Learned estimates of DFT results for materials that may not exist

We ran ML-r2SCAN+U on PbCo(SO$_4$)$_2$ [P$\bar{1}$, #2] (remark: without LO-TO splitting) and found that its highest phonon wavenumber at q = 0 (without LO–TO splitting) is 1199 cm^-1. We ran ML-vdW-DF3-opt2 on Sc$_4$ZnS$_2$ [Cmcm, #63] and found that its formation energy per atom is -1.3 eV/atom.